Estimated by a model fitted to DFT

crystal	symmetry	case	theory	result
HfO2	-	W on interstitial sites in charge state +1, polar orthorhombic	ML-r2SCAN	kinetic barrier to long-range diffusion 2.6 eV
CaF2	Fm-3m	La migration by the interstitial mechanism, fluorite-type, charge +3	estimated HSE06	migration barrier 3.03 eV
HfSiO4	I41/amd	Fe atom at an interstitial site carrying total charge +2, zircon-type	estimated r2SCAN	diffusion barrier 0.67 eV
SiC	F-43m	interstitially diffusing Nb in charge state +1, 3C	ML-estimated r2SCAN	migration barrier 1.77 eV
ZrO2	-	S in interstitial configuration in charge state -2, tetragonal	ML-r2SCAN	energy barrier for diffusion (excluding formation) 1.31 eV
GaN	P63mc	0 state of diffusing Mn interstitials, wurtzite	ML-estimated r2SCAN	diffusion barrier 0.93 eV
Al2O3	-	mobile interstitial Ta carrying total charge +2, θ-phase	surrogate r2SCAN	migration barrier 1.42 eV
TiO2	I41/amd	Al migration by the interstitial mechanism, anatase, charge +1	ML-predicted r2SCAN	diffusion barrier 1.37 eV
bixbyite In2O3	-	interstitial Ga atom with charge +1	ML-predicted HSE06	hopping barrier for long-range diffusion 0.94 eV
SiO2	-	vacancy-assisted P on O sites (with V_O) in the +1 charge state, α-quartz	estimated HSE06	migration enthalpy 4.01 eV
LaAlO3	-	+2 state of the Co interstitial, rhombohedral	ML-HSE06	diffusion barrier 2.38 eV
Ga2O3	C2/m	+2 state of the interstitial Cr atom, β-phase	estimated HSE06	kinetic barrier to long-range diffusion 0.58 eV
fcc Al	-	Fe_Al–V_Al complex	ML-predicted r2SCAN	migration barrier 1.09 eV
CdTe	-	F_i, q = -1, zinc-blende	ML-estimated r2SCAN	rate-limiting migration barrier 1.01 eV
WSe2	-	-1 state of Br atom at an interstitial site, bulk 2H	ML-predicted HSE06	long-range migration barrier 1.16 eV
Si	-	substitutional Bi on the Si sublattice diffusing with a Si vacancy with charge 0, diamond-cubic	surrogate r2SCAN	energy barrier for diffusion (excluding formation) 1.97 eV
Sc2O3	Ia-3	Be migration by the vacancy mechanism, bixbyite, on Sc's site, paired with a vacancy of Sc, charge -4	surrogate HSE06	diffusion barrier 2 eV
TiC	-	vacancy-assisted Cu on C sites (with V_C), rock-salt	ML-predicted r2SCAN	energy barrier for diffusion (excluding formation) 4.23 eV
wurtzite ZnO	-	+3 state of the interstitial Fe atom	ML-r2SCAN	migration barrier 0.97 eV
Pt	-	substitutional Co on the Pt sublattice diffusing with a Pt vacancy, fcc	ML-r2SCAN	migration enthalpy 1.34 eV
La2O3	P-3m1	Mg_int [0], hexagonal	ML-r2SCAN	rate-limiting migration barrier 1.01 eV
ZnS	-	vacancy-mediated Nb_Zn (V_Zn partner) carrying total charge 0, zinc-blende	estimated HSE06	activation energy for migration 1.77 eV
BAs	F-43m	Ta migration by the interstitial mechanism, zinc-blende, charge +2	ML-r2SCAN	migration barrier 2.62 eV
SnO	P4/nmm	interstitial In atom with charge +3, tetragonal	surrogate r2SCAN	diffusion barrier 0.77 eV